Rough figures, taken from calculations and perturbed at random

approximate HSE06 run on α-Al2O3, Ga at a site normally held by Al in the first coordination shell of C occupying one Al site (remark: C_Al–Ga_Al(-1) has rearranged away from the named sites; C_Al–Ga_Al(-4) has rearranged away from the named sites; the host may rearrange around C_Al–Ga_Al(-4); C_Al–Ga_Al(-4) may not be converged) finished: -1/-4 ionization level above the VBM = 5.83 eV
approximate HSE06 run on alpha-quartz SiO2 (space group P3221), Ga occupying one Si site directly beside a single Ga atom replacing Si (remark: the host may rearrange around Ga_Si–Ga_Si(+1)) finished: +1/0 thermodynamic level (from VBM) = -0.02 eV